Cu(111) on TiB(101) (FeB structure) | ML-r²SCAN+rVV10 | equilibrium interfacial distance d_0 1.56 Å